Estimates, from a fitted model

For each compound: ML-estimated heat of formation [eV/atom]; ML-estimated volume per atom V₀ [Å³]; ML-estimated melting temperature T_m [K]; ML-estimated volume modulus [GPa]; ML-estimated total thermal conductivity [W/(m K)]
Si2Br2O3: -2.35, 21.9, 670, 17.9, 2.36
BaF3: -3.24, 15.53, 990, 55, 1.74
F3MgZr: -3.19, 12.79, 1400, 92, 4.25
FO: -0.08, 14.72, 110, 4.48, 2.27
Rb2SeBr6: -1.03, 32.4, 880, 16.1, 0.56
Ba4SO5 [I4/m]: -2.74, 20.2, 1700, 63, 1.19
MgRu: -0.02, 15.69, 1500, 125, 39.5
FeSb: -0.08, 17.70, 1300, 84, 5.6